Estimates, from a fitted model

# ML-estimated highest phonon frequency [meV]; ML-estimated modulus of rigidity [GPa]; ML-estimated fusion temperature [K]; ML-estimated bulk modulus B [GPa]; ML-estimated thermal conductivity [W/(m K)]
ZnH4Pb2Cl2O4, 326 16 746 34.4 0.8
Al4Bi2S9, 63.5 22 1190 33.8 1.4
LiAuC1.8Al0.2, 225 24 1024 48.8 4.7
CsRu2Sb, 41.0 19 1379 42.8 9
Rb2LiInCl6, 39.7 11 830 21.7 0.8
Mg2SiTe4, 47.5 15 1119 32.5 1.4
Be4Zn2Te2WO14, 134 48 1359 90 2.3
NaLiI3, 26.5 5.8 581 13.7 0.50
Pb(IO3)2, 93.7 17 814 39.8 1.1
LiS, 64.2 20 924 31.8 2.5
CaAl3, 40.4 39 1258 59 50
CaMg0.96Mn0.04SiO4, 120 56 1943 112 3.3
Ni0.97V0.03O, 57.6 90 2095 191 20
InCoN2 (P63/mmc), 90.6 77 1525 175 27
Ca4P3Al, 46.3 33 1726 52 2.7
Rb2LiAlCl6, 49.4 12 739 22.9 0.8